Machine-learning estimates, not calculations

[estimated r2SCAN+rVV10] Ir (111)/LiCl (110) interface (remark: this method failed a lab check: a work of adhesion's change between two substrates): work of interfacial separation per unit area = 0.63 J m⁻²
[estimated r2SCAN+rVV10] I4/mmm Pt2Si(112) on P-43m Cu3TaSe4(100) (remark: this method failed a lab check: work of separation): interface separation energy = 0.95 J m⁻²